Formula, Symmetry, System, Theory, Remark, Result
Mg2PSe, "Cm, No. 8", -, ML-DFT-r2SCAN, without LO-TO splitting, highest zone-center phonon 433 cm-1
(110) BrH3KP surface, "I2_13, No. 199", -, ML-r2SCAN+rVV10, -, ionization potential 6.11 eV
SrZrO3/GaN gate stack, -, -, ML-r2SCAN with hybrid band edges, a learned potential made the glass; this method failed a lab check, electron barrier 1.74 eV
(10-11) BaLa7N14Zr6 surface, "R-3, No. 148", -, an ML model of the study of adsorption in HSE06 (starting from r2SCAN+rVV10's structures), -, adsorption energy of O by HSE06 -1.28 eV
"In0.0625Ga0.9375P0.5625Sb0.4375/InxAl1−xAs (x = 0.0625), coherently strained to (001)-oriented In0.048Ga0.952As", -, -, ML-HSE06 + spin-orbit coupling, this method failed a lab check, electron barrier from the first layer into the second -0.23 eV
As2MoO8Sr, "P-3, No. 147", -, ML-r2SCAN+U, -, hole mass 6.8 m_e
cubic La2O3(110)/rhombohedral MoS2(0001) interface, -, -, ML-r2SCAN+rVV10, this method failed a lab check, work of separation 0.39 J/m²
Al4As16Ga5Tl7, "Cm, No. 8", -, ML-r2SCAN+rVV10, -, static dielectric constant 19.9
FeP6Si4, "P4_2/mnm, No. 136", -, ML-DFT-HSE06, -, electronic permittivity 12.1
N8Ti7, "P-3m1, No. 164", -, ML-DFT-r2SCAN, -, shear modulus 176 GPa
PbI2 monolayer on a ZrSiTe electrode, -, -, ML-r2SCAN+rVV10, -, unrelaxed work of separation 0.19 J/m²
interface between crystalline Sr3W and HfO2, -, -, ML-DFT-r2SCAN, a learned potential made the glass, unrelaxed work of separation 2.89 J/m²
Na2BaI4, C2, -, ML-DFT-r2SCAN, -, shear modulus 6.4 GPa
Cu2Ir, "Imma, No. 74", -, ML-DFT-PBEsol, -, resistivity at 300 K 9.2 μΩ cm
Ba3F2Si6Ta10Te3, "P4mm, No. 99", -, ML-DFT-r2SCAN, without LO-TO splitting, highest zone-center phonon 386 cm-1
"amorphous H-Si-N-Co (27 at.% Si, 18 at.% N and 7 at.% Co, balance H, mass density 2.569 g cm⁻³)", -, -, ML-r2SCAN+rVV10, a learned potential made the glass, formation energy -0.25 eV/atom
Cu2LaNSi, "Pmm2, No. 25", -, ML-DFT-r2SCAN, -, shear modulus 68 GPa
ZnCN2(110) covered by In(001), -, -, ML-r2SCAN+rVV10 with HSE06 band edges, this method failed a lab check, electron barrier 2.53 eV
C10H13AgO2S2, P-1, "(10-2) surface, from the bulk band edges", ML-DFT-HSE06, -, ionization potential 5.53 eV
film of TiN(001) on SrO-terminated cubic perovskite-structured SrTiO3(001), -, -, ML-r2SCAN+rVV10, this method failed a lab check, work of separation 0.78 J/m²
H2Mg3O12Si4, "P-1, No. 2", -, ML-r2SCAN+rVV10, -, predicted band gap 5.60 eV
Y2NiSn2Se6S, P-1, -, ML-r2SCAN+rVV10, -, formation energy -1.12 eV/atom
(11-4) CoO4Sb surface, "C2/m, No. 12", from the bulk band edges, ML-r2SCAN+U, -, ionization potential 7.77 eV
interface between BiFe and HfO2, -, -, ML-DFT-r2SCAN, a learned potential made the glass, unrelaxed work of separation 0.15 J/m²
(001) Fe10Ge10Ni3Zn2 surface, "C2/m, No. 12", -, ML-DFT-r2SCAN, -, work function 4.69 eV
(110) S4SeZn5 surface, "I-4, No. 82", from the bulk band edges, ML-DFT-r2SCAN, -, ionization potential 6.23 eV
B2RhRuSr, "I-4m2, No. 119", -, ML-r2SCAN+rVV10, -, bulk modulus 95 GPa
AsBiTe3, "R3m, No. 160", -, ML-DFT-HSE06, -, predicted band gap 0.69 eV
Nb2GeO4, Fd-3m, -, ML-r2SCAN+U and HSE06, -, electronic permittivity 8.6
AuK5O2Po, "P4/mmm, No. 123", -, ML-DFT-HSE06, -, electronic permittivity 3.28
amorphous Si84Nb16 oxide, -, -, ML-r2SCAN with HSE06's shift, a learned potential made the glass; this method failed a lab check, predicted Tauc gap 5.11 eV
K3RbAl4P8O28, Pca21, -, ML-DFT-r2SCAN, -, hole mass 20.0 m_e